ML-r²SCAN on a learned potential's paths gives Al migration by the vacancy mechanism in OsAl2 (Fddd) (path: the easiest) an activation energy for migration of 0.61 eV. ML-DFT-r2SCAN gives the (001) surface of Zn-Ir-Pd-Au compound Zn6Ir3Pd5Au7 (Pmmm) a surface energy σ of 1.11 J m⁻². ML-DFT-r2SCAN gives the (101) surface of TiV2O7 (titanium vanadium oxide) (C2) a VBM depth below vacuum of 8.18 eV. ML-r²SCAN+rVV10 with HSE06 band edges gives Be(0001) on a thortveitite-type Sc2Si2O7(110) substrate an n-type Schottky barrier height of 1.95 eV.